These calculated values have been blurred a little, so none is exact

The N_C-O_C complex in 4H-SiC was studied in approximate hybrid DFT (HSE06), where its complex binding energy ((N_C-O_C)^{•••} formed from N_C^{•} + O_C^{••}, > 0 is attractive) equals -1.11 eV. Within approximate hybrid DFT (HSE06), the C_Si-Na_i complex in alpha-quartz SiO2 (P3_221) (remark: C_Si–Na_i can rearrange into a lower defect) is found to have a complex binding energy ((C_Si-Na_i)^{•} formed from C_Si^{×} + Na_i^{•}, > 0 is attractive) of 0.37 eV. Nb on Hf's site next to interstitial N in monoclinic HfO2 (P21/c) was studied in approximate hybrid DFT (HSE06) (remark: Nb_Hf–N_i(-2) can rearrange into a lower defect; Nb_Hf–N_i can rearrange into a lower defect; N_i(-3) can rearrange into a lower defect; the host may rearrange around N_i(-3); N_i can rearrange into a lower defect), where its complex binding energy ((Nb_Hf-N_i)′′ formed from Nb_Hf^{•} + N_i′′′, > 0 is attractive) equals 1.45 eV.